ML estimates for known or invented materials (not simulated directly)

Formula; Space group; Method; Remark; Result
YInO3/K0.5Na0.5Ta0.75Nb0.25O3 interface (substrate: SrTiO3(001)); -; an ML model of a dielectric-dependent hybrid + SOC; this method failed a lab check; valence band offset ΔEv (positive if lower in K0.5Na0.5Ta0.75Nb0.25O3) 0.3 eV
(10-1) Zr5In5Cu2Au8 surface; #13; ML-r2SCAN; -; WF 4.3 eV